Estimated by a model fitted to DFT

surrogate HSE06 predicts that the Ge_In substitutional defect with the Na interstitial as its nearest neighbour in InGaZnO4 (space group P2/m) (an ordered alloy) has a binding energy (positive if they attract) (Fermi level at the conduction band's bottom) of -0.23 eV. ML-estimated HSE06 gives a Li_Al substitution paired with a Zn_Al substitution in α-Al2O3 (remark: shallow levels aren't counted) a ε(0/-1) − E_V of 1.17 eV. estimated HSE06 gives the F_O-Ga_Ge complex in α-quartz GeO2 (remark: shallow levels aren't counted) a +1/0 thermodynamic level (from VBM) of 0.47 eV. ML-predicted HSE06 predicts that the nearest-neighbour configuration of a single Ti atom replacing Sn and the As_Sn substitutional defect in rutile SnO2 (remark: shallow levels aren't counted) has a location of ε(+2/+1) above the valence band edge of 0.2 eV. estimated HSE06 gives the 1NN complex of the Co interstitial with Sc at a site normally held by Zr in monoclinic ZrO2 a stabilization energy of the pair in Sc_Zr(0) + Co_i(+3) → Sc_Zr–Co_i(+3) of 0.55 eV. surrogate HSE06 predicts that the first-neighbour pair formed by the Cl-on-O substitution and substitutional Sr on the Cu site in Cu2O (space group Pn-3m) has a binding energy (Fermi level at mid-gap) of 0.33 eV. surrogate r2SCAN predicts that Br in interstitial configuration carrying total charge +3 in zinc-blende GaP has a long-range migration barrier of 1.68 eV. estimated HSE06 gives As on Si's site next to interstitial Co in diamond cubic Si (space group Fd-3m) (remark: shallow levels aren't counted) a transition level for +2/+1 relative to the VBM of 0.66 eV. surrogate HSE06 gives S at a site normally held by N in the first coordination shell of one Li atom in an interstitial position in wurtzite GaN (space group P63mc) a pair binding energy for a Fermi level at the valence band's top of -0.42 eV. ML-HSE06 predicts that a complex of substitutional Li on the Hf sublattice and W replacing a Hf atom in o-HfO2 (space group Pca21) has a binding energy with pair and constituents neutral of 4.6 eV. surrogate HSE06 predicts that a vacancy of O next to interstitial Be in α-quartz SiO2 has a neutral binding energy of 0.42 eV. estimated HSE06 predicts that a complex of substitutional Mg on the La sublattice and an extra, interstitial Co atom in hexagonal La2O3 has a binding energy (positive if they attract) (Mg_La(-1) + Co_i(+2) → Mg_La–Co_i(+1)) of 0.93 eV. ML-HSE06 gives the S_F substitutional defect paired with a single Ge atom replacing Ca at nearest-neighbour distance in fluorite CaF2 (remark: shallow levels aren't counted) a +5/+3 level, VBM-referenced of 1.7 eV. surrogate HSE06 predicts that a complex of lanthanum replacing an aluminum atom and a Li_i interstitial in zinc-blende AlAs has a binding energy of the pair in charge state +1 of 0.21 eV. estimated HSE06 gives a Mg_Hf substitution paired with substitutional Mg on the Zr sublattice in Hf0.5Zr0.5O2 in hafnia's polar orthorhombic form, with Hf and Zr in alternate (001) planes an energy lowering upon pairing, Mg_Hf(-2) + Mg_Zr(0) → Mg_Hf–Mg_Zr(-2) of 0.83 eV. surrogate HSE06 gives substitutional B on the Al sublattice next to O at a N site in wurtzite AlN a binding energy for B_Al(0) + O_N(+1) → B_Al–O_N(+1) of 0.73 eV.